Estimates, from a fitted model

# ML-estimated electron effective mass [m₀]; ML-estimated bulk modulus [GPa]; ML-estimated formation enthalpy [eV/atom]; ML-estimated E_g [electronvolts]
BiSeCl: 0.38 30 -0.67 1.52
KIn5Te8: 0.18 20 -0.51 1.28
BeGeAs2: 0.35 78 -0.21 1.44
Ge0.1P0.9: 0.46 27 -0.06 1.25
CeP2Br2O8 (Imma, no. 74): 16 31 -2.2 2.40
Sn0.12Pb0.88Se: 0.048 52 -0.49 0.09
Sn0.96Ge0.04Se: 0.19 34 -0.44 0.85
Si0.4Sn0.6P: 0.35 55 -0.18 0.81
GeC: 0.38 200 0.12 2.58
Sr3N2 (Ia-3, no. 206): 0.25 61 -0.69 1.02
CuAl5S8: 0.62 90 -1.2 2.87
Hg4F7: 0.32 90 -1.5 3.80
Eu2In2Se3S3: 0.67 52 -1.4 1.37
Li0.8Sc0.9Zr0.2O2: 1.8 130 -3.4 5.50
CoAs2.996Se0.004: 1.1 130 -0.25 0.38
Bi4S5Br2: 0.35 30 -0.48 1.45
MgGeAs2: 0.10 63 -0.34 1.49
Ca4CoAsPO2: 1.2 67 -2.0 1.16
Sr0.94Sn0.06S: 0.46 55 -2.3 3.74
Tl3SbSe3: 0.33 19 -0.35 1.26
PH4Cl: 0.72 11 -0.32 6.11
Mg1.9S0.1Si: 0.37 56 -0.28 0.92
Cd1.45In0.55Al0.55Sn0.45O4: 0.25 160 -2.0 2.99
RbCrTe2: 0.45 35 -0.74 0.80
KCeGa6Hg3S14: 0.45 40 -0.9 2.65
Rb0.8K0.2I: 0.35 11 -1.7 5.65
Cd1.035Zn0.115Y1.7Sn0.15O4 (Fd-3m, no. 227): 0.45 140 -2.9 3.98
In0.9SeSn0.1: 0.17 39 -0.57 1.16
LiFeTe2: 1.4 29 -0.51 0.34
Ca3As2: 0.58 45 -1.3 1.56
InFeCu2O5: 3.9 160 -1.3 1.68
YZn2GaO5: 0.33 150 -2.5 3.80